Rough figures, taken from calculations and perturbed at random

With approximate HSE06 hybrid DFT, we obtain for the Al_Ga-V_N associate in GaN (gallium mononitride) a (+/0) charge transition level below the CBM of -0.21 eV.